Surrogate-model predictions (not first-principles results)

* amorphous SiO2/HfO2 gate stack with 75% Y–25% Sm oxide dipole layer: ML-r²SCAN (remark: a learned potential made the glass; this method failed a lab check; the HfO2 is largely crystalline) threshold voltage shift ΔVth -0.420 V
* rhombohedral ZnMn4O5 (R3m), (11-20) surface, from the bulk band edges: ML-r²SCAN ionization potential 4.38 eV
* monoclinic ZnV2MgS2O4 (P2_1): ML-r²SCAN shear modulus 37.0 GPa
* a-Al0.6Sr0.4O1.3 gate dielectric on ML MoSe2: ML-r2SCAN with hybrid band edges (remark: a learned potential made the glass; this method failed a lab check) conduction band offset (Al0.6Sr0.4O1.3 relative to MoSe2) 2.91 eV